# Output of a DFT surrogate for known or invented materials (not calculations)

We ran ML-r2SCAN on monoclinic Ga2Te2Pd2Pt10Se17 (#11) and found that its plasma frequency is 1.23 eV.
We ran an ML model of the study of adsorption in HSE06+D4 (starting from r2SCAN's structures) on the (1 2 1) face of orthorhombic Y4Pt3Au (#25) and found that its hydrogen adsorption energy E_ads at the HSE06-D4 level is -0.72 eV.
We ran ML-r2SCAN on monoclinic CaAu2(MoO4)4 (#12) and found that its electron effective mass is 4.0 mₑ.
When the CdMgSe (43.75% Cd)/GaAsSb (50% Sb) heterojunction (substrate: InP(110)) is calculated with ML-HSE06 + spin-orbit coupling (remark: this method failed a lab check), the valence band lineup (Cd0.4375Mg0.5625Se measured from GaAs0.5Sb0.5) is -1.73 eV.
When cubic NbInAgAu2 (#225) is calculated with ML-r2SCAN, the plasma frequency is 4.46 eV.
We ran ML-r2SCAN+U on CuSnTeO6 (P-31c) and found that its electron effective mass is 4.9 mₑ.
When the (0 1 0) face of orthorhombic GaS (#58) is calculated with an ML model of the study of adsorption in HSE06+D4 (starting from r2SCAN's structures), the oxygen adsorption energy E_ads at the HSE06-D4 level is 1.35 eV.
We ran ML-r2SCAN on rhombohedral YbZnAgPdF12 (#148) and found that its static k value is 7.9.
We ran ML-r2SCAN with HSE06 band edges on RhAs on a Si(111) substrate, with segregated In (remark: this method failed a lab check) and found that its Schottky barrier Φn is 0.62 eV.
We ran ML-r2SCAN on an isolated Cr solute atom in face-centered cubic Mg and found that its enthalpy of solution from the pure element is 0.71 eV.
When glassy Ge35Sb13Se24Si28 is calculated with ML-HSE06 (remark: a learned potential made the glass), the estimated Eg excluding tail states is 1.59 eV.
When PbSnO3/Ba0.5Pb0.5Sn0.25Ti0.75O3 on Ba0.5Sr0.5TiO3(001) is calculated with an ML model of a dielectric-dependent hybrid + spin-orbit coupling (remark: this method failed a lab check), the conduction band lineup (Ba0.5Pb0.5Sn0.25Ti0.75O3 measured from PbSnO3) is -0.24 eV.
When the (10-10) face of rhombohedral CoBiF6 (#166) (from the bulk band edges) is calculated with ML-HSE06, the ionisation energy is 9.61 eV.
When monoclinic Zr3Ag4Mn2 (#12) is calculated with ML-r2SCAN, the plasma frequency is 2.74 eV.
When the (1 1 1) face of orthorhombic Na3PtAg2Sb3 (#62) is calculated with ML-r2SCAN, the surface energy per unit area is 0.49 J m⁻².
We ran ML-RPBE on the (0 0 1) face of tetragonal Y3Rh3Ga8 (#85) and found that its DFT (RPBE) adsorption energy for S* is -2.07 eV.